Surrogate-model predictions

With ML-HSE06, we obtain for the W-on-Zr substitution next to Re on the Zr sublattice in baddeleyite (ZrO2) (remark: shallow levels aren't counted) a +4/+3 ionization level above the VBM of 2.36 eV.
Calculations on the F_i-Ni_i pair in silicon with ML-predicted HSE06 yield a binding energy of the neutral pair of 0.21 eV.
Calculations on Al_i, q = -1 in HfZrO4 (ordered ferroelectric) with surrogate r2SCAN yield a long-range migration barrier of 1.49 eV.
With surrogate HSE06, we obtain for the nearest-neighbour configuration of substitutional Cl on the O site and Na on the Sc sublattice in bixbyite Sc2O3 a binding energy associated with Cl_O(+3) + Na_Sc(0) → Cl_O–Na_Sc(+3) of 1.64 eV.
Calculations on Sc on Hf's site next to interstitial N in HfO2 (Pca21) with ML-estimated HSE06 (remark: shallow levels aren't counted) yield a transition level for -1/-2 relative to the VBM of 2.85 eV.
Calculations on the F_As-Sn_Ga complex in zinc-blende GaAs with ML-predicted HSE06 (remark: shallow levels aren't counted) yield a E(+3/+1) − E_VBM of 0.05 eV.
Calculations on Ni substituting C and migrating via a C vacancy [+1] in diamond with ML-r2SCAN yield a diffusion barrier of 7.47 eV.
With ML-predicted HSE06, we obtain for one Cl atom in place of a host N atom adjacent to one Ge atom in place of a host Ga atom in wurtzite GaN (remark: shallow levels aren't counted) a +3/+1 thermodynamic level (from VBM) of 2.09 eV.
With surrogate HSE06, we obtain for Ga on Si's site next to Sn on C's site in 4H-SiC (P63mc) a binding energy (positive if they attract) (Ga_Si(-1) + Sn_C(+2) → Ga_Si–Sn_C(+1)) of 1.47 eV.
Calculations on Mo(i)^+3 in hafnon, HfSiO4 with estimated r2SCAN yield a diffusion barrier of 0.91 eV.
With surrogate HSE06, we obtain for the Na_Si-O_Si pair in α-quartz SiO2 a binding energy for Na_Si(-3) + O_Si(-1) → Na_Si–O_Si(-4) of 0 eV.
With ML-HSE06, we obtain for Si replacing an Al atom paired with a K interstitial in corundum (Al2O3) (remark: shallow levels aren't counted) a +2/0 level relative to the VBM of 6.19 eV.
Calculations on F_Te + V_Te complex, q = +3 in ZnTe (zinc-blende) with estimated HSE06 yield a migration barrier of 1.38 eV.
With surrogate r2SCAN, we obtain for the +2 state of the interstitial Fe atom in GeO2 (rutile) an activation energy for migration of 0.78 eV.
Calculations on the first-neighbour pair formed by Si on the La sublattice and a single Ni atom replacing La in hexagonal La2O3 with ML-estimated HSE06 yield a defect-pair binding energy for Ni_La(-3) + Si_La(+1) → Ni_La–Si_La(-2) of 0.84 eV.
Calculations on substitutional Cl on the O site next to Ta on the La sublattice in rhombohedral LaAlO3 (R-3c) with surrogate HSE06 (remark: shallow levels aren't counted) yield a transition level below conduction band (+3/+2) of 1.53 eV.